* As₈Ba₇Mg₆Mn₂Te₃ in No. 4: ML-r2SCAN predicted band gap 1.34 eV
* Ca₃Li₂NbO₈Sc in No. 7: ML-r2SCAN mean electron effective mass 1.97 m_e
* AcN₅P₂TiZn₃ in No. 7: ML-r2SCAN shear modulus 60 GPa
* non-crystalline As₉Si₉₁: ML-HSE06 (remark: a learned potential made the glass) predicted gap without tail states 2.06 eV
* O₆Rb₂TeTh in No. 128: ML-r2SCAN shear modulus 71 GPa
* As₄GeMg₂Sn in No. 82, Cl_As center: ML-HSE06 (remark: further charges may be stable) transition level above valence band (+1/0) 0.66 eV
* film of zirconium(0001) on gadolinium titanate (110): ML-r²SCAN+rVV10 with HSE06 band edges (remark: this method failed a lab check; 4f levels left out) electron barrier 0.54 eV
* ordered Hf₀.₇₅Zr₀.₂₅Co in No. 166, (01-18) face: ML-PBEsol work function 4.05 eV
* ScIr on GaN(0001): ML-r2SCAN interface energy 1.30 J/m²
* YIn2Ag2 in R-3m, (01-18) surface: ML-r2SCAN work function 3.97 eV
* N₈NaTi₇ in No. 225: ML-r2SCAN bulk modulus 269 GPa
* non-crystalline 72.4In₂O₃-27.6SnO₂ (mol%): ML-r2SCAN (remark: a learned potential made the glass) static dielectric constant 16.0